{"formula": "crystalline Ta3HfN4 gate on a-Al2O3", "xc": "ML-r2SCAN", "remark": "a learned potential made the glass; this method failed a lab check", "effective work function of the metal on the dielectric [eV]": 4.72}
{"formula": "B2VO4", "sg": "P2_1/c, monoclinic", "xc": "ML-r2SCAN+U", "predicted band-gap energy [eV]": 2.92}
{"formula": "AgZrInS4(1 0 1) surface", "sg": "Imma, orthorhombic", "xc": "ML-r2SCAN+rVV10", "ionization potential [eV]": 5.28}
{"formula": "BSbO4", "sg": "I4_1md, tetragonal", "case": "temperature: 300", "xc": "ML-r2SCAN", "direction-averaged phonon thermal conductivity of the isotopically pure crystal at 300 K from the Boltzmann transport equation with r2SCAN [W m-1 K-1]": 21.0}
{"formula": "AlP0.25As0.75/GaP0.25As0.75 heterojunction on GaAs(001)", "xc": "ML-HSE06 + SOC", "remark": "this method failed a lab check", "valence-band offset (first layer minus the second layer) [eV]": -0.60}
{"formula": "Ti6CrAg7As2Pb3", "sg": "P3, trigonal", "xc": "ML-r2SCAN", "B0 [GPa]": 92}
{"formula": "LiAlAsN", "sg": "I-42m, tetragonal", "xc": "ML-r2SCANh", "electronic dielectric constant": 7.58}
{"formula": "HfAsH(11-22) surface", "sg": "P-6m2, hexagonal", "xc": "ML-r2SCAN", "ionization potential [eV]": 4.57}
{"formula": "Mo5H5N3S3", "sg": "C2/c, monoclinic", "xc": "ML-HSE06+D3", "ΔEf [eV/atom]": -0.59}
{"formula": "YPd4Ge2(1 0 2) surface", "sg": "Pnma, orthorhombic", "xc": "ML-r2SCAN", "electron work function [eV]": 4.09}
{"formula": "Li2TlBi", "sg": "I-43d, cubic", "xc": "ML-r2SCAN and r2SCAN+rVV10", "electronic dielectric constant": 28.5}
{"formula": "monolayer ZrNCl contacted by Ag (111)", "xc": "ML-r2SCAN+rVV10 with HSE06 band edges", "remark": "this method failed a lab check", "n-type Schottky barrier [eV]": 0.12}
{"formula": "copper vanadium selenide(0 1 0) surface", "sg": "Pmn2_1, orthorhombic", "xc": "ML-r2SCAN+rVV10", "E_surf [J/m^2]": 0.35}
{"formula": "M'-type gadolinium tantalate", "case": "Ta_{Gd} center", "xc": "ML-HSE06", "remark": "further charges may be stable", "(0/1-) CTL above the VBM [eV]": 5.10}
{"formula": "CaZnHgMo2O9", "sg": "P2_1/c, monoclinic", "xc": "ML-r2SCAN", "static dielectric constant": 11.2}
{"formula": "Zn2SnSiAs4", "sg": "I-4", "case": "at 300 K", "xc": "ML-r2SCAN", "isotopically pure lattice thermal conductivity [W m-1 K-1]": 16.0}
{"formula": "PdSn on top of ZnTe (110)", "xc": "ML-r2SCAN", "interface energy per unit area [J/m^2]": 0.87}
{"formula": "Ru3GaTe", "sg": "Pm-3m", "case": "neutral Ru vacancy, Ru-rich", "xc": "ML-r2SCAN", "formation enthalpy [eV]": -0.55}
{"formula": "wurtzite-type AlN (10−10) with a NiAl (110) overlayer", "xc": "ML-r2SCAN+rVV10 with HSE06 band edges", "n-type Schottky barrier [eV]": 3.04}
{"formula": "triclinic HfZrO4 (001) [baddeleyite (001)]/WN (0001) interface", "xc": "ML-r2SCAN+rVV10", "remark": "this method failed a lab check", "interface separation energy [J/m^2]": 3.24}
{"formula": "La3Ag2Pd9", "sg": "Immm", "xc": "ML-r2SCAN", "plasma frequency [eV]": 2.99}
{"formula": "a-Si40Se45Te15", "xc": "an ML model of a learned potential", "ρ_mass [g/cc]": 3.32}
{"formula": "Fm-3m CoSi2(111) on F-43m CdTe(100)", "xc": "ML-r2SCAN+rVV10", "remark": "this method failed a lab check", "interface separation energy [J/m^2]": 0.95}
{"formula": "lutetia(0 0 1) surface", "sg": "P4_2/nmc, tetragonal", "xc": "ML-r2SCAN", "ionization potential [eV]": 6.02}